# Predictions of a model fitted to DFT for materials that may not exist (not calculations)

[ML-r²SCAN] amorphous 40.6Y₂O₃·36.2GeO₂·18.8WO₃·4.3In₂O₃ (remark: a learned potential made the glass): static dielectric constant = 15.2
[ML-r²SCAN] amorphous 69.4SiO₂·18.7ZrO₂·8.3TiO₂·3.6Y₂O₃ (remark: a learned potential made the glass): static dielectric constant = 7.14
[ML-r²SCAN] amorphous P69Si17Hf14 oxynitride with 30% N (remark: a learned potential made the glass): static dielectric constant = 6.60
[ML-r²SCAN] amorphous Si68Au17Hf15 oxynitride with 48% N (remark: a learned potential made the glass): static dielectric constant = 9.7
[ML-r²SCAN] amorphous Cu63Sc37 oxynitride with 50% N (remark: a learned potential made the glass): static dielectric constant = 19.6
[ML-r²SCAN] amorphous Sr34Hf30La26Ba10 oxide (remark: a learned potential made the glass): static dielectric constant = 17.8
[ML-r²SCAN] amorphous Ta oxynitride with 46% N (remark: a learned potential made the glass): static dielectric constant = 25.7
[ML-r²SCAN] amorphous 55.1SiO₂·23.9Al₂O₃·21B₂O₃ (remark: a learned potential made the glass): static dielectric constant = 4.68
[ML-r²SCAN] a-Al₀.₄₂W₀.₃₉Nb₀.₁₉O₁.₅₄₄N₀.₄₈₇ (remark: a learned potential made the glass): static dielectric constant = 12.9
[ML-r²SCAN] amorphous Ge57As7Te36 (remark: a learned potential made the glass): static dielectric constant = 28.3
[ML-r²SCAN] a-(SiO₂)₀.₈₁(GeO₂)₀.₁₉ (remark: a learned potential made the glass): static dielectric constant = 4.09
[ML-r²SCAN] amorphous Si63K31Li6 oxide (remark: a learned potential made the glass): static dielectric constant = 5.73
[ML-r²SCAN] amorphous Sb92Pb8 oxide (remark: a learned potential made the glass): static dielectric constant = 16.0
[ML-r²SCAN] amorphous Al34Ta26P24B16 oxide (remark: a learned potential made the glass): static dielectric constant = 7.26
[ML-r²SCAN] amorphous 63.8TeO₂·29.8ZrO₂·6.4Nb₂O₅ (remark: a learned potential made the glass): static dielectric constant = 19.9
[ML-r²SCAN] amorphous 74.3WO₃·14.3Li₂O·11.4SiO₂ (remark: a learned potential made the glass): static dielectric constant = 9.4
[ML-r²SCAN] amorphous 54HfO₂·14.9Y₂O₃·17.2TeO₂·13.8ZrO₂ (remark: a learned potential made the glass): static dielectric constant = 19.2
[ML-r²SCAN] amorphous 68.8ZrO₂·20.6Ta₂O₅·4.4Nb₂O₅·6.2TiO₂ (remark: a learned potential made the glass): static dielectric constant = 22.1
[ML-r²SCAN] amorphous Au52Te25Ba23 oxide (remark: a learned potential made the glass): static dielectric constant = 14.0
[ML-r²SCAN] amorphous 92.5SiO₂·7.5Nb₂O₅ (remark: a learned potential made the glass): static dielectric constant = 4.67
[ML-r²SCAN] amorphous 50.5La₂O₃·33Nb₂O₅·16.5SiO₂ (remark: a learned potential made the glass): static dielectric constant = 21.5
[ML-r²SCAN] amorphous Ge21Sb7Te53Se19 (remark: a learned potential made the glass): static dielectric constant = 22.9
[ML-r²SCAN] a-(TeO₂)₀.₅₆(HfO₂)₀.₄₄ (remark: a learned potential made the glass): static dielectric constant = 16.9
[ML-r²SCAN] amorphous Y70Ge19Ti11 oxide (remark: a learned potential made the glass): static dielectric constant = 17.3